compound	symmetry	method	phonon free energy at 200 K [meV atom⁻¹]
orthorhombic Au4Sr3Ba3N8	Pnna	ML-r2SCAN	23
AgSbWO6	R3	ML-r2SCAN	52